Learned estimates of DFT results for known or invented materials (not first-principles results)

ML-r2SCAN on a learned potential's paths run on MnTa₄ in Im-3m, #229, Taᵢ migration, path: the easiest finished: migration barrier = 0.3 eV
ML-r2SCAN+rVV10 run on a-Sr-B-O (cation ratio Sr:B = 80:20) (remark: a learned potential made the glass) finished: formation energy = -3.0 eV/atom
ML-DFT (r2SCAN) run on Y5AuSe4 in I4/m, Y and Au on each other's sites, charge: 0 finished: energy to exchange two nearby atoms = 5.8 eV
ML-hybrid DFT (HSE06) run on Dy₃CuGeSe₇ in P6₃, #173, aluminum-on-germanium substitution (remark: further charges may be stable; 4f levels left out) finished: transition level above valence band (0/-1) = 0.1 eV
ML-DFT (r2SCAN) run on CaHf₂MgN₄ in P2/m, #10 finished: predicted band gap = 1.0 eV
ML-DFT (r2SCAN) run on Cs₄RbCuO₂Se in P4/mmm, #123 finished: electronic permittivity = 3.5
ML-DFT (r2SCAN) run on BaMgS₂ in Pnma, #62 finished: electronic permittivity by r2SCAN = 4.5
ML-RPBE run on BaAu4Zn2 in I4/mmm, (001) surface finished: adsorption energy of O by RPBE = 0.7 eV
ML-r2SCAN+rVV10 run on HfTi₂S₄O₂ in Cm, #8 finished: mean electron effective mass = 1.0 m_e
ML-hybrid DFT (HSE06) run on Mg2SnSiP4 in I-4, P vacancy (remark: further charges may be stable) finished: transition level above valence band (0/-1) = 1.6 eV
ML-hybrid DFT (HSE06) run on LiLaS₂ in P2₁/c, #14 finished: predicted band gap = 2.8 eV
ML-DFT (r2SCAN) run on W host with K solute at T = 850 K finished: free energy of segregation to grain boundaries = -2.7 eV
ML-DFT (r2SCAN) run on Ba2SrSn3IrRu2O15 in R3m finished: plasma frequency = 0.7 eV
ML-DFT (r2SCAN) run on Ti₂Zn₂Ga in Cmmm, #65 finished: predicted band gap = 0.0 eV
ML-DFT (r2SCAN) run on Sm₄InBN₆ in P2₁, #4 finished: formation energy = -1.3 eV/atom
ML-DFT (r2SCAN) run on Mg2ZnO3 in Cmc21 finished: electronic permittivity = 3.2
ML-DFT (r2SCAN) run on a-SrSiTaON (18.4 at.% Sr, 10.8 at.% Si, 10.8 at.% Ta, 46.2 at.% O and 13.8 at.% N) (remark: a learned potential made the glass) finished: formation energy = -2.7 eV/atom
an ML model of a learned potential run on a-Se-Ge-Si-Ga (33 at.% Ge, 7 at.% Si and 3 at.% Ga, balance Se) finished: density = 4.3 g/cm³
ML-r2SCAN+U run on FeO in C2/c, (11-1) surface finished: surface energy = 0.8 J/m2
ML-r2SCAN and r2SCAN+rVV10 run on Sm₃InGeS₈ in P6₃/m, #176 finished: static dielectric constant = 15
an ML model of a dielectric-dependent hybrid + SOC run on interface of β-Al₁.₂₅In₀.₅Ga₀.₂₅O₃ with β-(AlₓIn₁₋ₓ)₂O₃ (x = 0.75), (001) orientation, at the in-plane lattice constant of β-In₀.₂₅Ga₁.₇₅O₃ (remark: this method failed a lab check) finished: hole barrier from the first layer into the second = 0.1 eV
ML-r2SCAN with HSE06 band edges run on Y5ScN6 in C2/m, S on N's site, in the growth that favours it most (remark: further charges may be stable) finished: formation energy with Fermi level in mid gap = 0.0 eV
ML-r2SCAN+rVV10 with HSE06 band edges run on CaMn₂Bi₂ in P2₁/m, #11, calcium-on-bismuth antisite, growth conditions most conducive to defect formation (remark: further charges may be stable) finished: formation energy with Fermi level in mid gap = 2.2 eV
ML-DFT (r2SCAN) run on Ac₅Sm₄Al₆Zn₅ in Pnma, #62 finished: bulk modulus = 52 GPa
ML-r2SCAN+rVV10 run on Y₆Zn₃O₂N₂Se₆F₂ in P-1, #2, (1-22) surface plane finished: ionization energy = 5.2 eV
ML-DFT (r2SCAN) run on HfY gate electrode on amorphous SiO₂ (remark: a learned potential made the glass; this method failed a lab check) finished: effective work function = 3.2 eV
ML-HSE06 + SOC run on interface of Hg₀.₃₇₅Zn₀.₃₇₅Cd₀.₂₅S₀.₁₂₅Se₀.₅₆₂₅Te₀.₃₁₂₅ with InₓAl₁₋ₓSb (x = 0.0625), (001) orientation, at the in-plane lattice constant of GaSb (remark: this method failed a lab check) finished: hole barrier from the first layer into the second = -0.6 eV
ML-DFT (r2SCAN) run on Nb₂TcAl in Fm-3m, #225, (211) surface plane finished: work function = 4.0 eV
ML-DFT (r2SCAN) run on amorphous zinc aluminum silicon gallium oxide (Zn₀.₄₈Al₀.₂₇Si₀.₁₇Ga₀.₀₈O₁.₃₄₅) (remark: a learned potential made the glass) finished: static dielectric constant = 9
ML-DFT (r2SCAN) run on Tl4MnBr6 in R-3c, (11-20) surface finished: ionization energy = 5.8 eV
ML-r2SCAN+rVV10 run on NiBi₂Te₄ in P-3m1, #164 finished: bulk modulus = 34 GPa
ML-r2SCAN with HSE06's shift run on amorphous Zn53Si27W16Mg4 oxide (remark: a learned potential made the glass; this method failed a lab check) finished: predicted Tauc gap = 4.3 eV